Estimated by a model fitted to DFT

estimated hybrid DFT (HSE06) predicts that the Ta_Hf–Fe_Hf center in monoclinic ordered Hf₀.₅Zr₀.₅O₂ (space group No. 7) (ordered alloy structure) has an Eb (Fermi level at the host's own trapped hole's level, > 0 is attractive) of -0.08 eV.
estimated hybrid DFT (HSE06) predicts that a potassium interstitial adjacent to a substitutional vanadium atom in Si has an Eb (neutral defects, > 0 is attractive) of 0.86 eV.